Machine-learning estimates, not calculations

estimated r2SCAN+rVV10 run on orthorhombic GeS(100) covered by orthorhombic CaH2(001) finished: work of interfacial separation = 0.53 J m-2
estimated r2SCAN+rVV10 run on cubic NdTe(100) covered by hexagonal Re(10-10) finished: work of interfacial separation = 2.47 J m-2
estimated r2SCAN+rVV10 run on RuSi(110)–CuPd(110) interface (remark: this method has passed no lab check, and failed one on pairs that react) finished: work of separation (WoS) = 3.67 J m-2
estimated r2SCAN+rVV10 run on orthorhombic Ba5Sb4(100) covered by TaN(11-20) (P-62m) (remark: this method failed a lab check: work of separation) finished: work of interfacial separation = 1.34 J m-2
estimated r2SCAN+rVV10 run on hexagonal LaZn5(0001) covered by hexagonal Lu(10-11) finished: work of interfacial separation = 2.94 J m-2
estimated r2SCAN+rVV10 run on hexagonal Ni3N(0001) covered by cubic YIr2(111) finished: work of interfacial separation = 3.85 J m-2
estimated r2SCAN+rVV10 run on cubic Mo(100) covered by hexagonal MnAs(10-10) finished: work of interfacial separation = 3.25 J m-2
estimated r2SCAN+rVV10 run on Ni(111) on Nb2O5(100) (B-type pentoxide structure) (remark: this method failed a lab check: a work of adhesion's change between two substrates) finished: work of separation (WoS) = 1.33 J m-2
estimated r2SCAN+rVV10 run on cubic CaTe(100) covered by trigonal SnS2(0001) finished: work of interfacial separation = 0.32 J m-2
estimated r2SCAN+rVV10 run on trigonal GeO2(01-11) covered by orthorhombic Cu3Al(100) (remark: this method failed a lab check: work of separation) finished: work of interfacial separation = 2.32 J m-2
estimated r2SCAN+rVV10 run on Fm-3m Pb(110) on P63/mmc Re(0001) finished: work of interfacial separation = 2.13 J m-2
estimated r2SCAN+rVV10 run on tetragonal LaCuOSe(100) covered by cubic RbCaF3(110) finished: work of interfacial separation = 0.86 J m-2
estimated r2SCAN+rVV10 run on Fdd2 Y3Ge5(010) on Cmcm BaPdS2(010) (remark: this method failed a lab check: work of separation) finished: work of interfacial separation = 1.3 J m-2
estimated r2SCAN+rVV10 run on cubic PdGa(111) covered by cubic Mo3Ga(111) finished: work of interfacial separation = 4.48 J m-2
estimated r2SCAN+rVV10 run on trigonal Ta2C(01-11) covered by cubic FeCo(110) finished: work of interfacial separation = 4.49 J m-2
estimated r2SCAN+rVV10 run on cubic YIr2(111) covered by cubic ScPt(110) finished: work of interfacial separation = 3.36 J m-2
estimated r2SCAN+rVV10 run on tetragonal Zr5Te4(110) covered by cubic SrHg(100) finished: work of interfacial separation = 1.11 J m-2
estimated r2SCAN+rVV10 run on P4/nmm SnO(001) on P-4m2 CdZnTe2(001) [zincblende (100)] finished: work of interfacial separation = 0.28 J m-2
estimated r2SCAN+rVV10 run on C2/m TiO(20-1) on I4/mmm SrGa4(112) finished: work of interfacial separation = 1.52 J m-2
estimated r2SCAN+rVV10 run on orthorhombic Sr2Ta2O7(010) covered by cubic RbF(100) finished: work of interfacial separation = 0.65 J m-2
estimated r2SCAN+rVV10 run on Pm-3m TbMg(110) on Fd-3m LaPt2(110) finished: work of interfacial separation = 2.78 J m-2
estimated r2SCAN+rVV10 run on cubic NbC(100) covered by cubic HoTe(100) finished: work of interfacial separation = 1.31 J m-2
estimated r2SCAN+rVV10 run on trigonal ZrTe2(0001) covered by cubic ThRh3(110) finished: work of interfacial separation = 1.99 J m-2
estimated r2SCAN+rVV10 run on cubic HoRh(110) covered by hexagonal Zr(0001) finished: work of interfacial separation = 3.25 J m-2
estimated r2SCAN+rVV10 run on tetragonal Pt2Si(100) covered by hexagonal Tc(0001) finished: work of interfacial separation = 4.11 J m-2
estimated r2SCAN+rVV10 run on hexagonal CoSn(0001) covered by cubic LaRh2(111) finished: work of interfacial separation = 3.41 J m-2
estimated r2SCAN+rVV10 run on Mo2C(111)–Tl(0001) interface (remark: this method has passed no lab check, and failed one on pairs that react) finished: work of separation (WoS) = 1.93 J m-2
estimated r2SCAN+rVV10 run on cubic SrMnO3(111) covered by cubic Ti3InN(111) (remark: this method failed a lab check: work of separation) finished: work of interfacial separation = 3.74 J m-2
estimated r2SCAN+rVV10 run on P63/mmc TiSe(10-10) on Fddd Sc2Te3(001) (remark: this method failed a lab check: work of separation) finished: work of interfacial separation = 0.48 J m-2
estimated r2SCAN+rVV10 run on orthorhombic ScAlO3(100) covered by hexagonal Ti5Si3(10-10) (remark: this method failed a lab check: work of separation) finished: work of interfacial separation = 2.64 J m-2
estimated r2SCAN+rVV10 run on Ti(0001) on GaN(11−20) (wurtzite structure) (remark: this method failed its lab check) finished: work of separation (WoS) = 3.58 J m-2
estimated r2SCAN+rVV10 run on hexagonal MnAs(10-11) covered by hexagonal Zr(10-11) finished: work of interfacial separation = 3.54 J m-2